{"compound": "fluorite-structured thorium dioxide (110) covered by CuAu(101)", "method": "ML-r²SCAN+rVV10", "remark": "this method failed a lab check", "work of separation (WoS) [J/m^2]": 0.93}
{"compound": "ordered Ca2ScTa0.5Nb0.5O6", "space_group": "No. 148", "method": "ML-PBEsol", "remark": "without LO-TO splitting", "highest optical phonon frequency at Γ [cm-1]": 819}